# Learned estimates of DFT results for known or invented materials (not simulated directly)

Na6Se2S (space group I4122), Na migration by the interstitial mechanism, charge: 1, path: the easiest
functional: ML-HSE06 on a learned potential's paths
barrier height for migration: 0.32 eV

Bi6Rh7Ge16 (space group Fm-3m), Ge migration by the interstitial mechanism, path: the easiest
functional: ML-r²SCAN on a learned potential's paths
barrier height for migration: 0.67 eV

Ti5Sb6 (space group P63/mcm), Sb migration by the vacancy mechanism, path: the easiest
functional: ML-r²SCAN on a learned potential's paths
barrier height for migration: 1.07 eV

monoclinic KB$_{4}$O$_{6}$H (space group C2, No. 5), migration of the K vacancy, ion charge: 1, path: the easiest
functional: ML-r²SCAN on a learned potential's paths
barrier height for migration: 0.94 eV

SrCaU2O8 (space group P2/m), O migration by the vacancy mechanism, charge: -2, path: the easiest
functional: ML-r²SCAN on a learned potential's paths
barrier height for migration: 0.58 eV

orthorhombic BaTa$_{2}$O$_{6}$ (space group Pnma, No. 62), migration of the Ba vacancy, ion charge: 2, path: the easiest
functional: ML-r²SCAN on a learned potential's paths
barrier height for migration: 3.12 eV

monoclinic NiTiMoO$_{6}$ (space group P2$_{1}$/c, No. 14), migration of the O vacancy, ion charge: -2, path: the easiest
functional: ML-HSE06 on a learned potential's paths
barrier height for migration: 1.02 eV

orthorhombic Ag$_{2}$SiSe$_{3}$ (space group Cmc2$_{1}$, No. 36), interstitial Ag ($\mathrm{Ag_{i}}$) diffusion, ion charge: 1, path: the easiest
functional: ML-r²SCAN on a learned potential's paths
barrier height for migration: 0.05 eV

tetragonal RbLiTe (space group P4/nmm, No. 129), interstitial Li ($\mathrm{Li_{i}}$) diffusion, ion charge: 1, path: the easiest
functional: ML-r²SCAN+rVV10 on a learned potential's paths
barrier height for migration: 0.33 eV

tetragonal LaRh$_{2}$GeP (space group P4/nmm, No. 129), interstitial Rh ($\mathrm{Rh_{i}}$) diffusion, path: the easiest
functional: ML-r²SCAN on a learned potential's paths
barrier height for migration: 0.66 eV

rhombohedral Sr$_{2}$Sn$_{7}$O$_{16}$ (space group R$\bar{3}$, No. 148), migration of the Sr vacancy, ion charge: 2, path: the easiest
functional: ML-HSE06 on a learned potential's paths
barrier height for migration: 1.95 eV

hexagonal TiFe$_{4}$N$_{2}$O$_{13}$ (space group P6$_{3}$/m, No. 176), migration of the Fe vacancy, ion charge: 3, path: the easiest
functional: ML-r²SCAN on a learned potential's paths
barrier height for migration: 1.64 eV